However they are worded, all statements below give machine-learned estimates of the named method's results, not calculations or measurements. Some random noise has been added.

With the ML-r2SCAN+rVV10 functional, the relaxed separation work for the Ta(110)/rock salt-type NaCl(001) interface after the addition of 11.0 atoms of O per square nanometre (remark: this method failed a lab check: a work of adhesion's change between two substrates) works out to about 0.50 J/m².
ML-r2SCAN predicts the work of separation for a film of Au(111) on B-ended W2B(001) (CuAl2 structure) with 11.9 H atoms per square nanometre at the interface (remark: not checked against measurements) to be 0.5 J/m².
Estimated separation energy per unit area (after relaxation, impurity kept on the side that minimizes the energy) for AgMg(110) on GaN(10-10) (wurtzite structure) with S impurities at 8.1e14 cm⁻² trapped beneath the film (remark: this method failed its lab check) (ML-r2SCAN+rVV10): about 1.0 J/m².
Turning to the Ag(001)/delafossite-type PtCoO2(01-12) stack with O impurities at 8.1e14 cm⁻² between the layers (remark: not checked against measurements), the ML-r2SCAN relaxed interfacial work of separation amounts to 1.3 J/m2.
Here the relaxed work of adhesion for a layer of Ir(111) on a substrate of B-type pentoxide-type Ta2O5(110) with O at an areal density of 8.2 nm^-2 sandwiched between them (remark: not checked against measurements) is given by ML-r2SCAN as 0.0 J/m2.
When the Sn(100)/Mo5Si3(101) (W5Si3 structure) interface with 3.8 C atoms per square nanometre (remark: not checked against measurements) is treated with ML-r2SCAN, the relaxed separation energy per unit area is about 1.3 J/m2.
Checked the ML-r2SCAN+rVV10 separation energy per unit area (after relaxation, impurity kept on the side that minimizes the energy) for the Zn(0001)/rutile-type SiO2(100) interface with S impurities at 1.1e15 cm⁻² (remark: this method failed a lab check: a work of adhesion's change between two substrates) and got 0.2 J/m².
Note that the ML-r2SCAN relaxed work of adhesion for the Nb(110)/SrO-ended cubic perovskite-type SrTiO3(001) interface with Mn at a coverage of 0.95 ML (remark: not checked against measurements) is about 1.6 J/m².
As for Ta(110) bonded to FeB-type TiB(101) with 5.8 S atoms per square nanometre in between (remark: this method has passed no lab check, and failed one on pairs that react), the relaxed separation work (lower of the values for leaving the impurity on the film or on the substrate) with ML-r2SCAN+rVV10 comes out at 2.07 J/m².
Applied to the TiN(001)/C-ended W2C(110) (ζ-Fe2N structure) interface after the addition of C at 12.5 atoms per nm² (remark: not checked against measurements), ML-r2SCAN gives the interfacial work of separation (both surfaces relaxed, impurity retained by the one that binds it more strongly) as about 0.1 J/m².
Evaluating the relaxed film-substrate work of separation for the Ga(010)/MgF2(100) (rutile structure) interface with 6.3 Zr atoms per square nanometre (remark: this method failed a lab check: a work of adhesion's change between two substrates) with ML-r2SCAN+rVV10 gives 0.3 J/m².
Q: What is the ML-r2SCAN+rVV10 relaxed separation work for Cr(110) on Pb-ended tetragonal perovskite-type PbTiO3(100) with H at an areal density of 10.2 nm^-2 trapped beneath the film (remark: this method failed a lab check: a work of adhesion's change between two substrates)? A: 0.74 J/m2.
Within the ML-r2SCAN approximation, the interfacial work of separation for the Sn(100)-on-KCl(001) (rock salt structure) interface carrying 1/3 ML of P (remark: not checked against measurements) takes the value 0.0 J/m².
